{"formula": "GaTi5S8", "sg": "C2/m", "xc": "ML-r2SCAN", "estimated band-gap energy [eV]": 0.00}
{"formula": "(10-1) Dy5Cd surface", "sg": "C2/m", "xc": "ML-r2SCAN", "WF [eV]": 3.12}